This document contains no calculations or measurements, only machine-learned estimates of what each named method would give. Some random noise has been added.

The ML-estimated HSE06 hybrid DFT result for the binding energy (positive if they attract) (between neutral defects) of Ga on Si's site next to interstitial Sc in diamond cubic Si (Fd-3m) is 1.60 eV.
For the segregation energy (final minus initial energy as the dopant leaves the semiconductor interior for the best interface site) of beryllium at a site normally held by Si at the junction of Re and Si(110) (remark: an idealized interface), ML-estimated r2SCAN meta-GGA yields -2.4 eV.
Density functional theory with ML-estimated HSE06 hybrid DFT puts the E_b for neutral defects (positive if bound) for a boron substitutional on germanium paired with a tantalum interstitial defect in tetragonal germanium oxide at 5.8 eV.
The value we adopt for the ML-estimated HSE06 hybrid DFT binding energy (positive if they attract) (between neutral defects) of a Sc–Se defect pair (Sc_i–Se_Ge) in zinc-blende SiGe (an ordered alloy) is 1.3 eV.
For ruthenium at an interstitial site at the interface of CaAl2 (relaxed from COD 1010450) on Si(111) (remark: an idealized interface), the segregation energy (energy change on moving the dopant from inside the semiconductor to its most stable interface site) at the ML-estimated r2SCAN meta-GGA level of theory is -1.9 eV.
With exchange and correlation described by ML-estimated HSE06 hybrid DFT, the binding energy (positive if they attract) (between neutral defects) for a defect pair of H substituting for O and Ru substituting for Ti in tetragonal strontium titanium trioxide (I4/mcm, tetragonal) is 1.1 eV.
The ML-estimated HSE06 hybrid DFT data give the binding energy (positive if they attract) (between neutral defects) for Si on N's site next to interstitial O in h-BN (P63/mmc) as 3.2 eV.
For an interface between Ca5Ge3 (relaxed from COD 1525750) and Ge(001) containing phosphorus on a host lattice site (remark: an idealized interface), ML-estimated r2SCAN meta-GGA gives the interfacial segregation energy (energy at the preferred interface site, taking the semiconductor interior as zero) as -1.79 eV.
The predicted interstitial trapping energy (energy before capture minus energy after, neutral charge states throughout) for interstitial nitrogen held at a dopant-vacancy complex of composition Ga3V in diamond cubic Si (#227), using ML-estimated HSE06 hybrid DFT, is about 4.2 eV.
For a system consisting of the complex formed by substitutional palladium on the silicon site and substitutional vanadium on the silicon site in zinc-blende Si0.5Ge0.5 (an ordered alloy), the ML-estimated HSE06 hybrid DFT E_bind (positive means attraction) for neutral pair from neutral constituents is about 1.5 eV.
Density functional theory with ML-estimated r²SCAN+rVV10 puts the relaxed adhesion energy (work per area to split the interface, minimized over which surface keeps the impurity) for the Sn(100)/MoB(110) (α-MoB type) boundary decorated with phosphorus at a dose of 8.1e14 cm^-2 (remark: this method has passed no lab check, and failed one on pairs that react) at 0.7 J m-2.
The ML-estimated r²SCAN+rVV10 functional places the relaxed work of adhesion for CoSi(001) (FeSi type) coated with Hf(0001), with 12.5 oxygen atoms per square nanometre at the boundary (remark: this method has passed no lab check, and failed one on pairs that react) at 2.4 J m-2.
Note that the ML-estimated r2SCAN meta-GGA relaxed work of separation for In(101) on TeO2(101) (paratellurite type) with 3/4 ML of sulfur where the two meet (remark: not checked against measurements) is 0.38 J m-2.
Result for B-terminated TaB2(0001) (aluminium diboride type) coated with Tl(0001), with nitrogen at a dose of 9.4e14 cm^-2 at the boundary (remark: this method has passed no lab check, and failed one on pairs that react), ML-estimated r²SCAN+rVV10 level, relaxed adhesion energy (work per area to split the interface, minimized over which surface keeps the impurity): 1.1 J m-2.
The table lists the ML-estimated r2SCAN meta-GGA segregation energy (minimum dopant energy over interface sites minus its energy within the semiconductor) for an extra sodium atom between lattice sites in the interfacial region of Os/Si(001) (remark: an idealized interface) as -2.0 eV.
The ML-estimated HSE06 hybrid DFT data give the complex binding energy (isolated defects minus complex) for neutral pair from neutral constituents for a complex of a silver-for-gallium substitution and an iron interstitial defect in gallium nitride GaN as about 3.8 eV.
At the ML-estimated HSE06 hybrid DFT level, the binding energy (isolated defects minus complex) for neutral defects for Au on Zr's site next to interstitial Au in monoclinic ZrO2 (P21/c) is 1.8 eV.
